crystal	space group	method	work function [eV]
Al<sub>3</sub>Mo<sub>4</sub>Ti(100)	Im-3m	ML-r²SCAN	4.0
AlMn<sub>4</sub>Ti<sub>5</sub>(210)	P4/mmm	ML-r²SCAN	3.8